Estimated by a model fitted to DFT

crystal  space group  case  method  result
baddeleyite-type HfO2  -  nearest-neighbour pair of substitutional Lu on the Hf site and the Al-on-Hf substitution  ML-HSE06  binding energy of the complex formed via Al_Hf(-1) + Lu_Hf(-1) → Al_Hf–Lu_Hf(-2) -0.01 eV
zinc-blende GaP  F-43m  H at an interstitial site as a nearest neighbour of a single Al atom replacing Ga  ML-HSE06  neutral-state association energy 0.04 eV
wurtzite AlN  -  Fe_Al substitution beside substitutional As on the N sublattice  surrogate HSE06  binding energy (positive if they attract) (Fermi level at the conduction band's bottom) 0.52 eV
wurtzite GaN  -  Mn_Ga substitutional defect and P substituting for N on neighbouring sites  surrogate HSE06  E_B (neutral) 0.64 eV
β-Si3N4  -  complex of Zn at a Si site and a Cr atom at an interstitial site  ML-estimated HSE06  energy released by the reaction Zn_Si(-2) + Cr_i(0) → Zn_Si–Cr_i(-2) 0.5 eV
ZB GaAs  -  nearest-neighbour configuration of Sn at a site normally held by Ga and In at a site normally held by Ga  ML-estimated HSE06  defect-pair binding energy for In_Ga(0) + Sn_Ga(+1) → In_Ga–Sn_Ga(+1) -0.02 eV
monoclinic ZrO2  -  As on O's site next to W on Zr's site  estimated HSE06  Fermi-level-dependent binding energy at the host's own trapped hole's level -2.71 eV
α-Al2O3  -  single Mn interstitial as a nearest neighbour of Mg at a site normally held by Al  ML-estimated HSE06  binding energy of the pair in charge state +2 1.71 eV
monoclinic Ga2O3  -  nearest-neighbor pair of the Ga vacancy and a Li_Ga substitution  ML-predicted HSE06  binding energy when E_F lies at the host's own trapped hole's level 0.91 eV
diamond cubic Si  -  Cl_i-H_i pair  surrogate HSE06  energy gain upon Cl_i(+1) + H_i(-1) → Cl_i–H_i(0) 1.72 eV
bixbyite In2O3  -  Cd at a site normally held by In next to substitutional Be on the In site  ML-HSE06  binding energy (positive if they attract) (Be_In(0) + Cd_In(-1) → Be_In–Cd_In(-1)) 0.32 eV
4H-SiC  -  N atom occupying a C site next to a Co interstitial  ML-predicted HSE06  binding energy (positive if they attract) (Fermi level at mid-gap) -0.52 eV
litharge-type SnO  -  P on O's site next to interstitial F  ML-HSE06  binding energy (positive if they attract) (P_O(-1) + F_i(-1) → P_O–F_i(-2)) 0.05 eV
HfZrO4  Pc  N on O's site next to Y on Hf's site, an ordered alloy  estimated HSE06  binding energy (positive if they attract) (Fermi level at the conduction band's bottom) -0.38 eV
quartz-type GeO2  -  Sn_Ge-Y_Ge complex  ML-HSE06  binding energy (positive if they attract) (between neutral defects) 0.2 eV
α-quartz SiO2  -  Mg_Si-Na_i pair  ML-HSE06  binding energy (positive if they attract) (between neutral defects) 6.93 eV
germanium  -  Li interstitial and N occupying one Ge site side by side  estimated HSE06  binding energy (positive if they attract) (Fermi level at the conduction band's bottom) 0.98 eV
zinc-blende SiGe  -  B replacing a Si atom paired with a Si_i interstitial, an ordered alloy  surrogate HSE06  binding energy at E_F = the conduction band's bottom 0.64 eV
h-BN  P63/mmc  Br on N's site next to C on B's site  estimated HSE06  association energy for Br_N(0) + C_B(-1) → Br_N–C_B(-1) 1.94 eV
MgO  Fm-3m  Re on the Mg sublattice and Ti substituting for Mg on neighbouring sites  ML-predicted HSE06  reaction energy gain for Re_Mg(0) + Ti_Mg(+1) → Re_Mg–Ti_Mg(+1) 0.51 eV
wurtzite ZnO  -  silver on the zinc site paired with antimony in place of one zinc atom  ML-estimated HSE06  charge-conserving binding energy for Ag_Zn(-1) + Sb_Zn(+3) → Ag_Zn–Sb_Zn(+2) 1.48 eV
wurtzite BeO  P63mc  Na_i-Ni_i complex  ML-estimated HSE06  binding energy (positive if they attract) (Na_i(-1) + Ni_i(-2) → Na_i–Ni_i(-3)) 0.23 eV
crystalline InGaZnO4, with Ga and Zn ordered in rows  -  B on Zn's site next to W on In's site  ML-predicted HSE06  charge-conserving binding energy for B_Zn(+1) + W_In(+3) → B_Zn–W_In(+4) -0.45 eV
bulk 2H-MoS2  -  Cl on S's site next to Hf on Mo's site  estimated HSE06  defect-pair binding energy for Cl_S(+1) + Hf_Mo(-1) → Cl_S–Hf_Mo(0) 0.96 eV